Mn5BS8 (F-43m) | ML-r²SCAN | universal anisotropy 1.82
Pb3O2(SO3) (Cmc2_1, #36) | ML-r²SCAN+rVV10 | universal anisotropy 0.94
ZrReSb (F-43m) | ML-r²SCAN | universal anisotropy 0.35
Sr3ThHf2N6 (C2/m, #12) | ML-r²SCAN | universal anisotropy 0.082